Estimates for ideal, clean interfaces

Calculations on Ba2SnO4(001) covered by Al(111) with estimated r²SCAN+rVV10 (remark: this method failed a lab check: work of separation) yield a work of separation (WoS) of 1.11 J/m^2.